Machine-learning estimates, not calculations

With surrogate r2SCAN+rVV10, we obtain for P-3m1 PtSe2(0001) deposited on Pnma Ir2Si(100) a work of separation of 1.8 J/m². With surrogate r2SCAN+rVV10, we obtain for Im-3m Mo(100) deposited on Fd-3m LaRh2(100) a work of separation of 4.1 J/m².